# Machine-learning estimates

ML-r²SCAN predicts that amorphous Se84As16 (remark: a learned potential made the glass) has a low-frequency dielectric constant of 9.2.

ML-r2SCAN+rVV10 gives the (110) surface of Zn2InBi5 (C2/m) a surface energy per unit area of 0.41 J/m².